## a-SiAlYTaOxNy (Si:Al:Y:Ta = 47:31:13:9, O:N = 64:36)
ML-DFT-HSE06 results
remark: a learned potential made the glass
predicted E_g (with band tails): 4.1 eV